Machine-learning estimates, not calculations

a Ti3InN (100)/AgCoO2 (10-10) junction was studied in ML-estimated r2SCAN+rVV10 (remark: this method failed a lab check: work of separation), where its work of separation equals 3.39 J/m².
Within ML-estimated r2SCAN+rVV10, a Nb6C5 (021)/Lu2Si2O7 (110) junction (remark: this method failed a lab check: work of separation) is found to have a work of separation of 1.42 J/m².
Within ML-estimated r2SCAN+rVV10, a CuGaS2 (110)/K2S (110) junction is found to have a work of separation of 0.71 J/m².
Within ML-estimated r2SCAN+rVV10, Fm-3m Co2FeAl(100) on P4/nmm PrOBr(001) (remark: this method failed a lab check: work of separation) is found to have a work of separation of 0.84 J/m².
Within ML-estimated r2SCAN+rVV10, Os (0001) on top of TiB (101) (remark: this method has passed no lab check, and failed one on pairs that react) is found to have a work of separation of 4.55 J/m².
Within ML-estimated r2SCAN+rVV10, Imma BaAg2(011) on P42/mnm IrO2(100) is found to have a work of separation of 2.3 J/m².
an AuZn (110)/MoSi2 (001) junction was studied in ML-estimated r2SCAN+rVV10, where its work of separation equals 2.19 J/m².
a ScRh3 (100)/CaF2 (111) junction was studied in ML-estimated r2SCAN+rVV10 (remark: this method failed a lab check: work of separation), where its work of separation equals 0.69 J/m².
Within ML-estimated r2SCAN+rVV10, a GeSe (100)/RbYS2 (10-14) junction is found to have a work of separation of 0.36 J/m².
Within ML-estimated r2SCAN+rVV10, an Ag (100)/ZnGa2O4 (110) junction (remark: this method failed a lab check: work of separation) is found to have a work of separation of 1.03 J/m².
Within ML-estimated r2SCAN+rVV10, a FePt (001)/Bi2Ru2O7 (100) junction is found to have a work of separation of 2.18 J/m².
a PtGe (101)/Cu3Sn (021) junction was studied in ML-estimated r2SCAN+rVV10, where its work of separation equals 2.22 J/m².
Within ML-estimated r2SCAN+rVV10, a Ta2Se3 (10-1)/Co2FeAl (110) junction is found to have a work of separation of 1.45 J/m².
Within ML-estimated r2SCAN+rVV10, a PtSn (10-10)/HfB2 (11-20) junction is found to have a work of separation of 2.79 J/m².
Within ML-estimated r2SCAN+rVV10, a VH2 (111)/AlSb (111)B junction (remark: this method failed a lab check: work of separation) is found to have a work of separation of 0.87 J/m².
a TaNi2 (001)/Mn2Au (001) junction was studied in ML-estimated r2SCAN+rVV10, where its work of separation equals 3.72 J/m².
Within ML-estimated r2SCAN+rVV10, a HfPdSn (110)/Ga2AsP (100) [zincblende (110)] junction is found to have a work of separation of 1.85 J/m².
a TiSe2 (0001)/bcc W (100) junction was studied in ML-estimated r2SCAN+rVV10, where its work of separation equals 2.43 J/m².
a PbTe (100)/PtS (101) junction was studied in ML-estimated r2SCAN+rVV10, where its work of separation equals 0.95 J/m².
Within ML-estimated r2SCAN+rVV10, Pmn21 Cu2HgSiS4(110) on I41/amd TbVO4(110) is found to have a work of separation of 0.52 J/m².
Within ML-estimated r2SCAN+rVV10, I41/amd YSi2(103) on Immm Ti3B4(001) is found to have a work of separation of 2.92 J/m².
Within ML-estimated r2SCAN+rVV10, a Rb2Se (110)/HgCdTe2 (100) [zincblende (110)] junction is found to have a work of separation of 0.5 J/m².
a Cu (111)/LaMg2 (111) junction was studied in ML-estimated r2SCAN+rVV10, where its work of separation equals 2.53 J/m².
a ZrH2 (112)/GaPO4 (10-12) junction was studied in ML-estimated r2SCAN+rVV10 (remark: this method failed a lab check: work of separation), where its work of separation equals 2.38 J/m².
a NiTe2 (0001)/ZnSe (111)B junction was studied in ML-estimated r2SCAN+rVV10 (remark: this method failed a lab check: work of separation), where its work of separation equals 0.49 J/m².
Fm-3m Co2FeAl(110) on P63/m Si3N4(10-10) was studied in ML-estimated r2SCAN+rVV10 (remark: this method failed a lab check: work of separation), where its work of separation equals 2.73 J/m².
P63/mmc Ta2GaC(0001) on Pm-3m YbPd(111) was studied in ML-estimated r2SCAN+rVV10, where its work of separation equals 3.78 J/m².
Within ML-estimated r2SCAN+rVV10, R-3m Ti8C5(0001) on I41md TaP(101) is found to have a work of separation of 4.59 J/m².
a FeNi (001)/CoSi (110) junction was studied in ML-estimated r2SCAN+rVV10, where its work of separation equals 3.97 J/m².
Within ML-estimated r2SCAN+rVV10, a Bi (0001)/MgAu (110) junction is found to have a work of separation of 0.83 J/m².
Within ML-estimated r2SCAN+rVV10, a LaH2 (111)/TaSi2 (10-11) junction is found to have a work of separation of 2.17 J/m².
a SrGa4 (112)/HfPdSn (100) junction was studied in ML-estimated r2SCAN+rVV10 (remark: this method failed a lab check: work of separation), where its work of separation equals 2.22 J/m².